Learned estimates of DFT results for real and hypothetical materials (not first-principles results)

[ML-HSE06] BaGeF4 (P2_1): predicted E_gap = 5.6 eV
[ML-r2SCAN+rVV10 with HSE06 band edges] orthorhombic RuAl2(001)/cubic GeTe(110) junction: valence band lineup (film measured from the substrate) = 0.2 eV
[ML-r2SCAN+rVV10] TiO2-terminated SrTiO3(001)/Au(001) interface (remark: this method failed a lab check): ideal work of separation = 0.9 J m-2
[ML-HSE06] ScCo3O6 (R-3): predicted E_gap = 3.6 eV
[ML-r2SCAN] glassy Al-Zr-Hf-Ta-O (cation ratio Al:Zr:Hf:Ta = 42:20:20:18) (remark: a learned potential made the glass): static relative permittivity = 16
[ML-r2SCAN] glassy Te18.3Ta14.9O52.8N14 (remark: a learned potential made the glass): formation energy per atom (ΔE_f) = -1.8 eV atom⁻¹
[ML-r2SCAN+U] NbCoCa2O6 (Fm-3m): high-frequency dielectric constant ε_∞ = 5.5
[ML-r2SCAN] SnCaCu2S4 (I-42m), (001) slab: γ_surf = 0.3 J m-2
[ML-r2SCAN+rVV10] Si3CBr8 (P-1): average electron effective mass = 1.2 m0
[ML-r2SCAN+rVV10] FeLa4Sb4Se14S (P-1): predicted E_gap = 0.5 eV
[ML-r2SCAN+rVV10] non-crystalline Si₀.₅₆Y₀.₃₄Mg₀.₁O₀.₆₁₁N₀.₇₄₆ (remark: a learned potential made the glass): volumetric mass density = 3.8 g/cm^3
[ML-r2SCAN+rVV10] Sn2Ag2Ni7Ho14Te10 (R-3m): formation energy per atom = -1.1 eV atom⁻¹
[ML-r2SCAN+rVV10] HfGe2S4 (Pnma), (211) slab: ionization energy = 5.5 eV
[ML-r2SCAN] GaIr3Y2Ge4 (P-4m2): plasma frequency = 4.5 eV
[ML-r2SCAN+rVV10] Zr-terminated CaZrO3(010)/CuPd(110) interface (remark: this method failed a lab check): ideal work of separation = 1.4 J m-2
[ML-HSE06] natrochalcite-type Cu2RbH3Se2O10: high-frequency dielectric constant ε_∞ = 2.9